{"compound": "monoclinic Pt6Si5(001) deposited on rhombohedral GeS(11-20)", "method": "ML-r2SCAN+rVV10 with HSE06 band edges", "remark": "this method failed a lab check", "Schottky barrier to the conduction band [eV]": 0.97}
{"compound": "ordered InAs0.5P0.5", "space_group": "R3m", "system": "P self-interstitial", "method": "ML-r2SCAN with HSE06 band edges", "remark": "further charges may be stable", "charge-state transition level (0/-) referenced to the VBM [eV]": 0.79}
{"compound": "(01-15) BaSr2V2S8 surface", "space_group": "R-3m", "system": "from the bulk band edges", "method": "ML-HSE", "valence band maximum below the vacuum level [eV]": 6.40}
{"compound": "HfPbS2O2", "space_group": "Pbcn", "method": "ML-r²SCAN", "α_V/3 at 300 K [ppm/K]": 8.4}
{"compound": "Zn(10-10)/1L-SnO contact", "method": "ML-r2SCAN+rVV10", "unrelaxed work of separation W_sep [J m⁻²]": 0.36}
{"compound": "cubic BaO(100)/tetragonal ZnGa2Te4(100) heterointerface", "method": "ML-r2SCAN+rVV10 with HSE06 band edges", "valence-band offset (film minus the substrate) [eV]": 0.29}
{"compound": "Ca2GeSe3", "space_group": "Immm", "system": "(001) surface, from the bulk band edges", "method": "ML-HSE", "valence band maximum below the vacuum level [eV]": 4.91}
{"compound": "W with Tl in solid solution (800 K)", "method": "ML-r²SCAN", "grain boundary segregation free energy [eV]": -1.86}
{"compound": "Cs2Hf2O5", "space_group": "C2/m", "system": "(110) surface", "method": "ML-r²SCAN", "F adsorption energy (r2SCAN) [eV]": 0.50}
{"compound": "HfSi4O10", "space_group": "I41md", "method": "ML-r²SCAN", "remark": "without LO-TO splitting", "highest phonon wavenumber at q = 0 (without LO–TO splitting) [cm^-1]": 1193}
{"compound": "LiBe2AlSe4", "space_group": "I-4", "system": "O on Se's site", "method": "ML-HSE", "remark": "further charges may be stable", "charge-state transition level (0/-) referenced to the VBM [eV]": 3.29}
{"compound": "NbC on GaAs(001)", "method": "ML-r2SCAN with HSE06 band edges", "remark": "this method failed a lab check", "Schottky barrier to the conduction band [eV]": 0.49}
{"compound": "ordered Mg0.25Cd0.25Zn0.5Te", "space_group": "I-42m", "system": "substitutional Li on the Mg site", "method": "ML-r2SCAN+rVV10 with HSE06 band edges", "remark": "further charges may be stable", "charge-state transition level (0/-) referenced to the VBM [eV]": 0.11}
{"compound": "NiAl(110)/1L-ZrS2 contact", "method": "ML-r2SCAN+rVV10", "unrelaxed work of separation W_sep [J m⁻²]": 0.89}
{"compound": "cubic LiF(100) deposited on cubic BaSe(100)", "method": "ML-r2SCAN+rVV10", "remark": "this method failed a lab check", "interface separation energy [J m⁻²]": 0.30}
{"compound": "KNaLaPaO5", "space_group": "P1", "system": "W on Pa's site, in the growth that favours it most", "method": "ML-r2SCAN with HSE06 band edges", "remark": "further charges may be stable", "E_form (E_F at midgap) [eV]": 0.21}
{"compound": "amorphous SiO2/HfO2 interface modified by an oxide layer of 75 at.% Dy and 25 at.% Yb on a cation basis", "method": "ML-r²SCAN", "remark": "a learned potential made the glass; this method failed a lab check; the HfO2 is largely crystalline", "threshold voltage shift [V]": -0.368}
{"compound": "(0 1 0) calcium pyrotantalate surface", "space_group": "Cmcm", "method": "ML-r²SCAN", "valence band maximum below the vacuum level [eV]": 6.75}
{"compound": "Au3NbTe4", "space_group": "P-43m", "system": "substitutional Br on the Te site, in the growth that favours it most", "method": "ML-r2SCAN+rVV10 with HSE06 band edges", "remark": "further charges may be stable", "E_form (E_F at midgap) [eV]": 1.71}
{"compound": "ordered LiCa5AsSe0.5S3.5", "space_group": "P-1", "method": "ML-r2SCAN+rVV10", "remark": "without LO-TO splitting", "highest phonon wavenumber at q = 0 (without LO–TO splitting) [cm^-1]": 363}
{"compound": "Bi8O3(PO4)(P2O7)7", "space_group": "P1", "method": "ML-r²SCAN", "m_e* [m0]": 13.1}
{"compound": "Na2Li6CeO6", "space_group": "R-3", "system": "(13-44) surface", "method": "ML-r²SCAN", "γ_surf [J m⁻²]": 0.66}
{"compound": "amorphous SiO2/HfO2 interface modified by an oxide layer of 75 at.% Yb and 25 at.% Dy on a cation basis", "method": "ML-r²SCAN", "remark": "a learned potential made the glass; this method failed a lab check; the HfO2 is largely crystalline", "threshold voltage shift [V]": -0.300}
{"compound": "hexagonal SrAg5(11-21) deposited on rhombohedral KLuS2(10-14)", "method": "ML-r2SCAN+rVV10 with HSE06 band edges", "remark": "this method failed a lab check", "Schottky barrier to the conduction band [eV]": 0.78}